{"formula": "dysprosium oxide deposited on SiGe", "xc": "ML-r2SCAN with hybrid band edges", "remark": "a learned potential made the glass; this method failed a lab check; 4f levels left out", "electron barrier [eV]": 1.82}
{"formula": "Hf0.9Mg0.1O1.38C0.35 deposited on single-layer molybdenum ditelluride", "xc": "ML-r2SCAN with hybrid band edges", "remark": "a learned potential made the glass; this method failed a lab check", "electron barrier [eV]": 1.71}
{"formula": "amorphous Ga0.5Si0.5O1.07N0.46 on monolayer MoS2", "xc": "ML-r2SCAN with hybrid band edges", "remark": "a learned potential made the glass; this method failed a lab check", "electron barrier [eV]": 1.21}
{"formula": "samarium tantalate deposited on gallium nitride", "xc": "ML-r2SCAN with hybrid band edges", "remark": "a learned potential made the glass; this method failed a lab check; 4f levels left out", "electron barrier [eV]": 1.61}
{"formula": "amorphous Al1O1.09N0.27 on monolayer WS2", "xc": "ML-r2SCAN with hybrid band edges", "remark": "a learned potential made the glass; this method failed a lab check", "electron barrier [eV]": 1.63}
{"formula": "In0.5Y0.5O1.29N0.14 deposited on Si3Ge", "xc": "ML-r2SCAN with hybrid band edges", "remark": "a learned potential made the glass; this method failed a lab check", "electron barrier [eV]": -0.03}
{"formula": "Al0.5Si0.5O1.27N0.32 deposited on 4H-SiC", "xc": "ML-r2SCAN with hybrid band edges", "remark": "a learned potential made the glass; this method failed a lab check", "electron barrier [eV]": 1.65}
{"formula": "NNbO4 deposited on gallium nitride", "xc": "ML-r2SCAN with hybrid band edges", "remark": "a learned potential made the glass; this method failed a lab check", "electron barrier [eV]": 0.84}